RePt on amorphous SiO2 by ML-r2SCAN (remark: a learned potential made the glass) → work of separation with slabs frozen at the interface geometry 0.6 J m⁻²
interface between Rh3Y and a-Al2O3 by ML-r2SCAN (remark: a learned potential made the glass) → work of separation with slabs frozen at the interface geometry 2.4 J m⁻²
interface between crystalline CuPt and a-ZrO2, interfacial oxygen 7 nm⁻² by ML-r2SCAN (remark: a learned potential made the glass) → work of separation with slabs frozen at the interface geometry 2.1 J m⁻²
interface between PbSi3 and a-HfO2, interfacial oxygen 2 nm⁻² by ML-r2SCAN (remark: a learned potential made the glass) → work of separation with slabs frozen at the interface geometry 2.1 J m⁻²
Ru3Ta on amorphous HfO2 with 2 O/nm² between them by ML-r2SCAN (remark: a learned potential made the glass) → work of separation with slabs frozen at the interface geometry 2.7 J m⁻²
interface between In3Fe and a-Al2O3 by ML-r2SCAN (remark: a learned potential made the glass) → work of separation with slabs frozen at the interface geometry 0.4 J m⁻²
crystalline Hf3MoN4 on amorphous HfO2 with 4.5 O/nm² between them by ML-r2SCAN (remark: a learned potential made the glass) → work of separation with slabs frozen at the interface geometry 5.4 J m⁻²
interface between Cr and a-HfSiO4, interfacial oxygen 7 nm⁻² by ML-r2SCAN (remark: a learned potential made the glass) → work of separation with slabs frozen at the interface geometry 1.3 J m⁻²
interface between Sn3Al and a-HfO2 by ML-r2SCAN (remark: a learned potential made the glass) → work of separation with slabs frozen at the interface geometry 1.2 J m⁻²
Mn3Sr on amorphous HfSiO4 with 7 O/nm² between them by ML-r2SCAN (remark: a learned potential made the glass) → work of separation with slabs frozen at the interface geometry 2.0 J m⁻²
interface between Y3Au and a-HfSiO4, interfacial oxygen 7 nm⁻² by ML-r2SCAN (remark: a learned potential made the glass) → work of separation with slabs frozen at the interface geometry 2.7 J m⁻²
interface between RuTi and a-Al2O3 by ML-r2SCAN (remark: a learned potential made the glass) → work of separation with slabs frozen at the interface geometry 2.9 J m⁻²